Surrogate-model predictions

{"formula": "Nb5Ge3(110) on a NbGe2(10-11) substrate", "xc": "ML-r²SCAN+rVV10", "separation work [J/m2]": 3.4}
{"formula": "ZrSiS(001) on a Cs2S3(010) substrate", "xc": "ML-r²SCAN+rVV10", "remark": "this method failed a lab check: work of separation", "separation work [J/m2]": 0.31}
{"formula": "PtGe2(010) on a BaSnO3(100) substrate", "xc": "ML-r²SCAN+rVV10", "remark": "this method failed a lab check: work of separation", "separation work [J/m2]": 1.76}
{"formula": "KLaTe2(0001) on an In4Sn3O12(001) substrate", "xc": "ML-r²SCAN+rVV10", "separation work [J/m2]": 0.67}
{"formula": "Al(100) on a CaI2(0001) substrate", "xc": "ML-r²SCAN+rVV10", "remark": "this method failed a lab check: work of separation", "separation work [J/m2]": 0.23}
{"formula": "Pm-3n Nb3Te(111) on Fd-3m LaMg2(111)", "xc": "ML-r²SCAN+rVV10", "separation work [J/m2]": 2.3}
{"formula": "SrPd5(0001) on a Sb2TeSe2(0001) substrate", "xc": "ML-r²SCAN+rVV10", "remark": "this method failed a lab check: work of separation", "separation work [J/m2]": 1.53}
{"formula": "Y5Ge3(10-10) on a MoP(10-11) substrate", "xc": "ML-r²SCAN+rVV10", "separation work [J/m2]": 3.4}
{"formula": "TiGe2(001) on a Ni3Ge(110) substrate", "xc": "ML-r²SCAN+rVV10", "separation work [J/m2]": 4.3}
{"formula": "Dy(10-10) on a TiAl3(112) substrate", "xc": "ML-r²SCAN+rVV10", "separation work [J/m2]": 2.39}
{"formula": "Fm-3m PbS(110) on I-42d AgGaS2(101)", "xc": "ML-r²SCAN+rVV10", "separation work [J/m2]": 0.74}
{"formula": "B13C2(01-12) on a Ni3B(010) substrate", "xc": "ML-r²SCAN+rVV10", "separation work [J/m2]": 4.89}
{"formula": "PbS(110) on an AgInSe2(110) substrate", "xc": "ML-r²SCAN+rVV10", "separation work [J/m2]": 0.8}
{"formula": "GeSe(001) on a CuGaS2(110) substrate", "xc": "ML-r²SCAN+rVV10", "separation work [J/m2]": 0.49}
{"formula": "Pm-3n Nb3Au(100) on Pnma SrCO3(101)", "xc": "ML-r²SCAN+rVV10", "remark": "this method failed a lab check: work of separation", "separation work [J/m2]": 1.36}
{"formula": "Na(110) on Sn-terminated 211 MAX-type Ti2SnC(0001)", "xc": "ML-r²SCAN+rVV10", "remark": "this method has passed no lab check, and failed one on pairs that react", "ideal work of separation (W_sep) [J/m2]": 1.4}
{"formula": "C2/c Pd5B2(100) on Fm-3m ZrC(100)", "xc": "ML-r²SCAN+rVV10", "separation work [J/m2]": 2.52}
{"formula": "P6322 Ni3N(0001) on I4/mmm Gd2BiO2(101)", "xc": "ML-r²SCAN+rVV10", "separation work [J/m2]": 1.94}
{"formula": "Ir(100) on a TlInS2(0001) substrate", "xc": "ML-r²SCAN+rVV10", "remark": "this method failed a lab check: work of separation", "separation work [J/m2]": 1.3}
{"formula": "Ta2C(0001) on a RbTmS2(0001) substrate", "xc": "ML-r²SCAN+rVV10", "remark": "this method failed a lab check: work of separation", "separation work [J/m2]": 0.4}
{"formula": "Ta2C(10-10) on a MnTiO3(10-14) substrate", "xc": "ML-r²SCAN+rVV10", "remark": "this method failed a lab check: work of separation", "separation work [J/m2]": 2.62}
{"formula": "MgIn2S4(100) on a KLaO2(10-14) substrate", "xc": "ML-r²SCAN+rVV10", "separation work [J/m2]": 0.7}
{"formula": "Rh(001) on antifluorite-type Na2O(110)", "xc": "ML-r²SCAN+rVV10", "remark": "this method failed a lab check: a work of adhesion's change between two substrates", "ideal work of separation (W_sep) [J/m2]": 1.61}
{"formula": "Ga(010) on CuAl2-type Ni2B(101)", "xc": "ML-r²SCAN+rVV10", "remark": "this method has passed no lab check, and failed one on pairs that react", "ideal work of separation (W_sep) [J/m2]": 3.34}
{"formula": "Gd2Ti2O7(110) on a cubic CdS(110) substrate", "xc": "ML-r²SCAN+rVV10", "separation work [J/m2]": 0.59}
{"formula": "CoGa(110) on a Rb2O(110) substrate", "xc": "ML-r²SCAN+rVV10", "remark": "this method failed a lab check: work of separation", "separation work [J/m2]": 1.01}
{"formula": "RbDyO2(0001) on a CrGeTe3(0001) substrate", "xc": "ML-r²SCAN+rVV10", "separation work [J/m2]": 0.3}
{"formula": "fcc Co(100) on a tetragonal ZrO2(101) substrate", "xc": "ML-r²SCAN+rVV10", "remark": "this method failed a lab check: work of separation", "separation work [J/m2]": 1.52}
{"formula": "Pt2Ge3(100) on a NbSe2(0001) substrate", "xc": "ML-r²SCAN+rVV10", "separation work [J/m2]": 1.69}
{"formula": "Ru(10-10) on a Mo3Te4(10-11) substrate", "xc": "ML-r²SCAN+rVV10", "separation work [J/m2]": 2.17}
{"formula": "Pb(111) on rock salt-type KBr(110)", "xc": "ML-r²SCAN+rVV10", "remark": "this method failed a lab check: a work of adhesion's change between two substrates", "ideal work of separation (W_sep) [J/m2]": 0.3}
{"formula": "P-421c Pd4S(001) on P42/mnm MgSb2O6(001)", "xc": "ML-r²SCAN+rVV10", "remark": "this method failed a lab check: work of separation", "separation work [J/m2]": 2.04}